Learned estimates of DFT results for materials that may not exist (not calculations).

With ML-HSE06 hybrid DFT, we obtain for monoclinic Bi4CuEr2O10 (space group P2_1/c) an ε$_{inf}$ of 4.94.
With ML-HSE06 hybrid DFT, we obtain for SrCuF4 (space group Cmc21) an ε$_{inf}$ of 2.33.
Calculations on cubic ZrO$_2$ (110) on top of tetragonal AlInP$_2$ (112) [zincblende (110)], fit 2 with ML-r²SCAN+rVV10 (remark: this method failed a lab check) yield an interface separation energy of 1.28 J/m^2.
With ML-r²SCAN+rVV10 with HSE06 band edges, we obtain for the rhombohedral RbLuO$_2$ (10$\bar{1}$4)/cubic ZnAl$_2$O$_4$ (100) interface, fit 2 a valence-band offset (RbLuO$_2$ minus ZnAl$_2$O$_4$) of 1.68 eV.
With ML-r2SCAN meta-GGA, we obtain for a (0001)-oriented Ge$_4$O$_9$Sr surface (space group P321) a specific surface energy of 1.13 J/m^2.
With ML-r²SCAN with HSE06 band edges, we obtain for a Pr atom occupying a Cd lattice site (Pr$_\text{Cd}$) in Ag$_2$CdS$_2$Se$_2$Si (space group C2) (remark: further charges may be stable; 4f levels left out) a (0/-1) level relative to the valence band maximum of 1.80 eV.
With ML-r2SCAN meta-GGA, we obtain for TaV5Ru6 (space group Cmmm) a ħω_p of 4.24 eV.
Calculations on In0.25Al0.75P/In0.25Al0.75As0.5625Sb0.4375 on GaAs(001) with ML-HSE06 + SOC (remark: this method failed a lab check) yield a valence-band offset (In$_{0.25}$Al$_{0.75}$P minus In$_{0.25}$Al$_{0.75}$As$_{0.5625}$Sb$_{0.4375}$) of -1.22 eV.
With ML-r²SCAN+rVV10 with HSE06 band edges, we obtain for a fcc Pt (111)/tetragonal Cu$_2$HgSiTe$_4$ (001) stack (remark: this method failed a lab check) a Schottky barrier to the conduction band of 0.30 eV.
Calculations on a neutral Co vacancy defect (Vac$_\text{Co}$) in CoTi$_2$W (space group P4/mmm) (under cobalt-rich conditions) with ML-r2SCAN meta-GGA yield a ΔE$_f$ of 1.97 eV.
Calculations on the interface between AuGa and c-BN (110) with ML-r²SCAN with HSE06 band edges (remark: this method failed a lab check) yield a Schottky barrier to the conduction band of 2.33 eV.
With ML-r2SCAN meta-GGA, we obtain for a (100)-oriented MgO$_6$Te$_2$Zn surface (space group C2/c) (from the bulk band edges) an E$_{vac}$ − E$_{VBM}$ of 6.15 eV.
With ML-r2SCAN meta-GGA, we obtain for C$_{12}$H$_{23}$N$_2$P (space group Cmcm) (temp. 300 K) an isotope-pure lattice thermal conductivity (LTC) of 1.65 W/m·K.
With ML-r2SCAN meta-GGA, we obtain for dicalcium magnesium disilicate (Ca$_2$MgSi$_2$O$_7$) (space group P2$_1$/c) a m$_e$* of 0.49 m_e.
With ML-r2SCAN meta-GGA, we obtain for Ag$_2$Al$_2$Ga$_{15}$In$_7$Sr$_6$ (space group P$\bar{6}$m2) a ħω_p of 3.70 eV.
Calculations on Pa-3 PdAs2(100) on C2/m As2Te3(001) with ML-r²SCAN+rVV10 with HSE06 band edges (remark: this method failed a lab check) yield a Schottky barrier to the conduction band of 0.31 eV.